Machine-learning estimates for known or invented materials:

Within ML-DFT-r2SCAN, W3Mn3Si2 [R32, #155] is found to have a heat of formation of -0.10 eV/atom. amorphous 75.8SiO2·24.2La2O3 was studied in ML-DFT-r2SCAN (remark: a learned potential made the glass), where its predicted E_g including tail states equals 4.57 eV. Within ML-DFT-r2SCAN, the a-SiO2/a-HfO2 heterostructure with a ternary oxide interlayer of 50 cation% Na and 50 cation% Nb (remark: a learned potential made the glass; this method failed a lab check; the HfO2 is largely crystalline) is found to have a threshold voltage shift of -1.029 V. Within ML-r²SCAN+rVV10, NaCa6S7 [P-3m1, #164] is found to have a heat of formation of -2.26 eV/atom. Within ML-r²SCAN with hybrid band edges, amorphous Si1O0.8N0.8 on monolayer WSe2 (remark: a learned potential made the glass; this method failed a lab check) is found to have a conduction-edge offset (Si1O0.8N0.8 relative to WSe2) of 1.75 eV. zinc indate [I4/mcm, #140] was studied in ML-DFT-r2SCAN, where its conduction-band effective mass equals 0.219 mₑ. HfRh2P2 [P-3m1, #164] was studied in ML-DFT-r2SCAN, where its free-carrier plasma frequency equals 4.76 eV. MnVIrPdPt6 [F-43m, #216] was studied in ML-DFT-r2SCAN, where its predicted bandgap equals 0.00 eV. ordered BaGa0.5Al0.5 [R3m, #160] was studied in ML-r²SCAN+rVV10, where its compression modulus equals 17.2 GPa. TiAlInNiAs2 [C2/m, #12] was studied in ML-DFT-PBEsol, where its compression modulus equals 87 GPa. Within ML-r²SCAN with HSE06 band edges, oxygen-site fluorine (F_O) in ordered Hf0.875Zr0.125O2 [P-1, #2] (in the growth that favours it most) (remark: further charges may be stable) is found to have a formation energy with the Fermi level at midgap of -1.41 eV. Within ML-DFT-r2SCAN, Ba3IrO5 [Pnma] is found to have a valence-band hole effective mass of 6.9 mₑ. manganese sulfite [P21/c, #14] was studied in ML-HSE06, on the structure from r²SCAN+U, where its high-frequency relative permittivity equals 2.85. Within an ML model of an optimally tuned hybrid, Sr2Si4Bi2O15 [P63mc, #186] is found to have a predicted bandgap of 4.03 eV. Within ML-HSE06 with spin–orbit coupling, the interface of Si1−xGex (x = 0.96875) with In0.25Al0.75As0.25P0.75 grown on GaAs(110) (remark: this method failed a lab check) is found to have a conduction band lineup (In0.25Al0.75As0.25P0.75 measured from Si0.03125Ge0.96875) of 0.02 eV. Within ML-DFT-r2SCAN, Mg6Zn6In3CoPd8 [P63/mmc, #194] is found to have a room-temperature resistivity of 18.2 μΩ-cm. Within ML-DFT-r2SCAN, ZnSeNb [F-43m, #216] is found to have a compression modulus of 110 GPa. Within ML-r²SCAN+rVV10 with HSE06 band edges, yttrium dodecaboride (110) on copper zinc germanium sulfide (110), coincidence cell 2 (remark: this method failed a lab check) is found to have a Schottky barrier Φ_n of 0.68 eV. BaFe2O4 [Ama2] (at 300 K) was studied in ML-DFT-r2SCAN, where its monoisotopic lattice thermal conductivity equals 1.35 W m⁻¹ K⁻¹. amorphous Si67Y22Al11 oxynitride with 34% N was studied in ML-DFT-r2SCAN (remark: a learned potential made the glass), where its formation energy equals -2.43 eV/atom. A neutral oxygen vacancy defect (v_O) in C15H14O6 [P21, #4] (O-rich) was studied in ML-DFT-r2SCAN, where its E_form equals 2.21 eV. The Ca–Zn exchange defect in CaZn2N2 [P-3m1, #164] (charge: 0) was studied in ML-DFT-r2SCAN, where its energy cost of swapping two nearby atoms equals 2.81 eV. Within ML-r²SCAN+rVV10, amorphous 94ZrO2·6GeO2 (remark: a learned potential made the glass) is found to have an elastic modulus of 137 GPa. A neutral aluminum vacancy defect (v_Al) in Al4BiSb3 [I-42m, #121] (Al-rich) was studied in ML-DFT-r2SCAN, where its E_form equals 2.56 eV.